Estimates for ideal, clean interfaces

1. Pm-3m Pd3Sn(110) on Pm-3m ScAl3(110): ML-r2SCAN+rVV10 W_sep 4.44 J/m2
2. monoclinic Ti₈Se₃(001)/zinc-blende BeTe(110): ML-r2SCAN+rVV10 (remark: this method failed a lab check: work of separation) W_sep 1.27 J/m2
3. trigonal CaSb₂O₆(101̄2)/tetragonal RbAgO(110): ML-r2SCAN+rVV10 W_sep 0.81 J/m2
4. hexagonal VB₂(101̄1)/cubic BaNbO₃(100): ML-r2SCAN+rVV10 W_sep 2.11 J/m2